Rough figures, taken from calculations and perturbed at random.

Within approximate HSE06 (VASP, unrelaxed), the segregation energy with respect to a bulk site for a-Ti0.33Si0.67/Si (contact sample 3, dopant: P_Si, plane 1, site 1, NN: 4 Si) comes to -0.6 eV.
Within approximate r2SCAN (Ansatz, unrelaxed), the segregation energy with respect to a bulk site for B for Si in plane 2 (site 1, with 1 Ge and 3 Si as neighbours) at a contact of amorphous Ti0.50(Si,Ge)0.50 on Si0.5Ge0.5, sample 13 comes to about -0.22 eV.
Using approximate HSE06 with spin–orbit coupling, we find that the segregation energy with respect to a bulk site for S for Ge in plane 3 (site 6, with 1 Ge and 3 Si as neighbours) at a contact of amorphous Ti0.50(Si,Ge)0.50 on Si0.5Ge0.5, wide sample 7 is -1.6 eV.
As for substitutional P on Si site 3 (3 Y and 3 Si neighbors) in the film of the amorphous Y0.33Si0.67/Si contact (sample 4), the segregation energy with respect to a bulk site with approximate r2SCAN (VASP, relaxed) comes out at about -0.96 eV.
The approximate HSE06 with spin–orbit coupling result for the segregation energy with respect to a bulk site of substitutional P at Ge site 6, coordinated by 5 Ti, 1 Ge and 1 Si, on the film side of the a-Ti0.50(Si,Ge)0.50/Si0.5Ge0.5 interface (wide sample 4) is about -1.3 eV.
Using approximate HSE06 with spin–orbit coupling, we find that the segregation energy with respect to a bulk site for a-Ti0.33Si0.67/Si (contact sample 2, dopant: Ga_Si, plane 3, site 4, NN: 4 Si) is -0.85 eV.
Q: What is the approximate r2SCAN (VASP, relaxed) segregation energy with respect to a bulk site for the Si-site C impurity in the amorphous overlayer of Ti0.50(Si,Ge)0.50/Si0.5Ge0.5 contact sample #12 (site #1, neighbors Ti ×1, Ge ×1, Si ×3)? A: -0.03 eV.
According to approximate r2SCAN (VASP, relaxed), the segregation energy with respect to a bulk site for a-Co0.50Si0.50/Si (contact sample 2, dopant: P_Si, plane 2, site 1, NN: 4 Si) equals -1.05 eV.
We consider a-Mo0.33Si0.67/Si (contact sample 3, dopant: Sn_Si, plane 3, site 1, NN: 4 Si), for which the approximate r2SCAN (VASP, relaxed, force limit: 0.01, spin orbit: False) segregation energy with respect to a bulk site is 0.04 eV.
Note on a-Ti0.33Si0.67/Si (contact sample 2, dopant: S_Si, plane 1, site 1, NN: 4 Si): segregation energy with respect to a bulk site with approximate r2SCAN (VASP, unrelaxed) is about -0.97 eV.
The short answer is that the approximate HSE06 with spin–orbit coupling segregation energy with respect to a bulk site for a substitutional aluminum impurity at the Si0.5Ge0.5/amorphous Ti0.33(Si,Ge)0.67 junction (sample 3, atomic plane 1, germanium site 3, adjacent to 2 titanium, 1 germanium and 2 silicon atoms) is -0.74 eV.
Property: segregation energy with respect to a bulk site; system: antimony replacing silicon at site 2 (surrounded by 1 Ge and 3 Si) in atomic layer 4 of sample 9 of an amorphous Ti0.50(Si,Ge)0.50 contact on Si0.5Ge0.5; approximate r2SCAN (VASP, relaxed, spin orbit: False) value: -0.33 eV.
The segregation energy with respect to a bulk site that approximate r2SCAN (VASP, unrelaxed) assigns to S for Si in plane 1 (site 1, with 4 Si as neighbours) at a contact of amorphous Ti0.33Si0.67 on Si, sample 2 is about -1.18 eV.
We consider S for Si in plane 1 (site 6, with 3 Ti and 3 Si as neighbours) at a contact of amorphous Ti0.50(Si,Ge)0.50 on Si0.5Ge0.5, wide sample 2, for which the approximate r2SCAN (VASP, relaxed) segregation energy with respect to a bulk site is -2.68 eV.
We report the approximate HSE06 with spin–orbit coupling segregation energy with respect to a bulk site for B for Ge in plane 1 (site 6, with 1 Ti, 1 Ge and 2 Si as neighbours) at a contact of amorphous Ti0.50(Si,Ge)0.50 on Si0.5Ge0.5, wide sample 6 as about 0.11 eV.
For Al for Si in plane 2 (site 3, with 4 Si as neighbours) at a contact of amorphous Ni0.50Si0.50 on Si, sample 4, the segregation energy with respect to a bulk site expected from approximate r2SCAN (Ansatz, unrelaxed) is -0.15 eV.
For the segregation energy with respect to a bulk site of S for Ge in plane 2 (site 3, with 1 Ti and 4 Ge as neighbours) at a contact of amorphous Ti0.50Ge0.50 on Ge, sample 2, approximate r2SCAN (VASP, relaxed) yields about -1.7 eV.
Density functional theory with approximate r2SCAN (VASP, relaxed) puts the segregation energy with respect to a bulk site for substitutional P on Si site 12 (4 Ti and 4 Si neighbors) in the film of the amorphous Ti0.33Si0.67/Si contact (sample 1) at about -0.73 eV.
